# Approximate values from a learned model for materials that may not exist (not first-principles results)

Crystal, Symmetry, System, Method, Remark, Result
interface between Ga (010) and La₂SiO₅ (1̄01), -, -, ML-r²SCAN+rVV10, this method failed a lab check, work of separation W_sep 0.84 J m⁻²
Cu₇SiSb₇AsS₁₅, P2₁, Ni_Cu center, ML-r²SCAN with HSE06 band edges, further charges may be stable, (1-/0) CTL above the VBM 1.04 eV